Estimates from a network trained on simulations for real and hypothetical materials (not calculations):

With ML-GW (G₀W₀@r2SCAN), we obtain for Pr₅W₂O₁₂ [C2] (remark: 4f levels left out) a predicted least direct gap of 1.99 eV. With ML-r2SCAN+rVV10, we obtain for Rb₃Bi₂CrS₆ [C2/m] a predicted least direct gap of 1.81 eV. Calculations on Rb6Si2GeI18 [Cc] with ML-r2SCAN+rVV10 yield a predicted least direct gap of 0.78 eV. With ML-DFT (r2SCAN), we obtain for AgUS₃ [R3c] a predicted least direct gap of 0.95 eV. Calculations on KNaMg₃Br₆F₂ [P2₁] with ML-DFT (r2SCAN) yield a predicted least direct gap of 4.85 eV. Calculations on Sc₂SnSe₅ [C2/c] with ML-r2SCAN+rVV10 yield a predicted least direct gap of 0.75 eV. Calculations on CuZn2(PO4)2 [P-1] with ML-hybrid DFT (HSE06) yield a predicted least direct gap of 4.28 eV. Calculations on Sr₂HfMoO₆ [P4mm] with ML-DFT (r2SCAN) yield a predicted least direct gap of 0.56 eV. Calculations on Co₅O₈ [C2/m] with ML-DFT (r2SCAN) yield a predicted least direct gap of 0.76 eV. Calculations on TcSbW₃O₁₄ [P1̄] with ML-hybrid DFT (HSE06) yield a predicted least direct gap of 2.33 eV. With ML-r2SCAN+rVV10, we obtain for Cs₂HgBr₄ [Pnma] a predicted least direct gap of 2.85 eV. Calculations on RbGeI₂Cl [Cm] with ML-r2SCAN+rVV10 yield a predicted least direct gap of 0.86 eV. With ML-hybrid DFT (HSE06), we obtain for PrZn₃P₃ [P6₃/mmc] (remark: 4f levels left out) a predicted least direct gap of 1.65 eV. Calculations on PdV2O6 [C2/m] with ML-r2SCAN+U yield a predicted least direct gap of 1.11 eV. With ML-r2SCAN+rVV10, we obtain for SrMg₂Cl₆ [Cm] a predicted least direct gap of 5.80 eV. With ML-hybrid DFT (HSE06), we obtain for LiVO₂Cl₂ [P2₁/c] a predicted least direct gap of 3.22 eV. Calculations on Rb₂Au₂PaSe₄ [C222] with ML-r2SCAN+rVV10 yield a predicted least direct gap of 0.58 eV. With ML-DFT (r2SCAN), we obtain for K₂CdP₂O₇ [C2/c] a predicted least direct gap of 4.78 eV. With ML-DFT (r2SCAN), we obtain for ScAgO₂ [I4₁md] a predicted least direct gap of 2.17 eV. Calculations on CsGaAlAsS₂ [P222₁] with ML-HSE06+D3 yield a predicted least direct gap of 2.76 eV. With ML-r2SCAN+rVV10, we obtain for ZnV₂O₂F₈ [P1̄] a predicted least direct gap of 3.64 eV. With ML-hybrid DFT (HSE06), we obtain for Be(SSnN)₂ [P4̄m2] a predicted least direct gap of 1.69 eV. Calculations on Si₃O₃N₂ [C2/c] with ML-hybrid DFT (HSE06) yield a predicted least direct gap of 6.45 eV. With ML-hybrid DFT (HSE06), we obtain for AgCuAl2Te4 [I-42m] a predicted least direct gap of 1.49 eV. Calculations on Ca₃AgAsO₆ [R3̄c] with ML-hybrid DFT (HSE06) yield a predicted least direct gap of 3.82 eV. With ML-DFT (r2SCAN), we obtain for Na₂CaThF₈ [I4̄m2] a predicted least direct gap of 7.73 eV. With ML-r2SCAN+rVV10, we obtain for Sn₂GeTe₃ [P3m1] a predicted least direct gap of 0.36 eV. Calculations on BaAg₂ZrS₄ [I222] with ML-r2SCAN+rVV10 yield a predicted least direct gap of 1.11 eV. With ML-r2SCAN+U+rVV10, we obtain for SrNi₂(AsO₄)₂ [R3̄] a predicted least direct gap of 3.84 eV. Calculations on CaSbS₂Br [C2] with ML-hybrid DFT (HSE06) yield a predicted least direct gap of 2.51 eV. With ML-hybrid DFT (HSE06), we obtain for LiPrSe₂ [R3̄m] (remark: 4f levels left out) a predicted least direct gap of 3.08 eV. Calculations on Bi₂OF₄ [Cm] with ML-hybrid DFT (HSE06) yield a predicted least direct gap of 5.23 eV.